Wherever a method is named below, the value is a machine-learned estimate of what it would give, not a calculation or measurement. Some random noise has been added.

The estimated HSE06 binding energy (drop in energy from two distant neutral defects to one neutral pair) for one W atom in an interstitial position in the first coordination shell of interstitial W in Ge is 1.8 eV.
The estimated HSE06 prediction for the binding energy (separated minus paired, all defects neutral) of the first-neighbour pair formed by an interstitial W atom and Cu at a site normally held by Si in SiGe, ordered as zinc blende (the real alloy is random) is 1.8 eV.
Estimated pair stabilization energy (energy saved by combining two neutral defects into a neutral complex) for a single Hf atom replacing Ge and the Ni_i defect side by side in germanium (estimated HSE06): 1.0 eV.
In this work, the total binding energy for a monovacancy with one B and two Al substituted in its first shell in germanium (remark: all defects neutral) at the estimated HSE06 level is 1.14 eV.
Property: neutral-state binding energy; system: Si (Fd-3m) containing Cr substituting for Si and interstitial Ta as nearest neighbours; estimated HSE06 value: 2.6 eV.
Using estimated HSE06, we find that the binding energy (neutral pair relative to its separate neutral parts, positive if bound) for a pair of adjacent defects in SiGe, ordered as zinc blende (the real alloy is random) comprising P occupying one Si site and the Pt_Si substitutional defect is 0.96 eV.
The estimated HSE06 trapping energy (energy released when the neutral cluster binds one more neutral interstitial) for the defect in Si (Fd-3m) made by adding the O interstitial to the dopant-decorated vacancy Ge2V is 2.59 eV.
The predicted binding energy (drop in energy from two distant neutral defects to one neutral pair) for the 1NN complex of an extra Co atom between lattice sites with a single vacancy in Ge, using estimated HSE06, is 3.2 eV.
The estimated HSE06 result for the complex binding energy (sum of the two neutral formation energies minus that of the neutral pair) of the Ag-on-Si substitution in the first coordination shell of one vanadium atom in an interstitial position in Si (Fd-3m) is 2.09 eV.
Estimated HSE06 neutral-pair binding energy (positive when the pair is more stable than its separate neutral parts) for a single B atom replacing Ge and substitutional Ca on the Ge site side by side in SiGe: about 0.8 eV.
The table lists the estimated HSE06 pairwise binding energy for a single Ga atom replacing Si directly beside an interstitial N atom in SiGe, ordered as zinc blende (the real alloy is random) (remark: all defects neutral) as 0.7 eV.
The estimated HSE06 total complex binding energy (summed formation energies of the neutral constituents minus that of the neutral cluster) for a single NMg3V defect in germanium is about 3.79 eV.
We consider the nearest-neighbour configuration of Sc on a host lattice site and In on a host lattice site in silicon (remark: all defects neutral), for which the estimated HSE06 pairwise binding energy is 0.7 eV.
With the estimated HSE06 functional, the incremental binding energy (separate cluster and interstitial minus the combined complex, all neutral) for the Pt_i defect attached to a vacancy whose nearest neighbours include four B in germanium works out to 3.6 eV.
With estimated HSE06, the binding energy for one Na atom in an interstitial position paired with substitutional Na on the Ge site at nearest-neighbour distance in Ge (Fd-3m) (remark: all defects neutral) is 1.8 eV.
Estimated interstitial detachment energy (cost of moving the added interstitial far from the cluster, all species neutral) for one Zn atom in an interstitial position added to a monovacancy with four Sn substituted in its first shell in silicon (estimated HSE06): 1.7 eV.
Note that the estimated HSE06 interstitial binding energy (relative to the existing neutral cluster and a distant neutral interstitial, positive if bound) for a monovacancy with three Bi substituted in its first shell in Ge after capturing the W_i defect is about 1.4 eV.
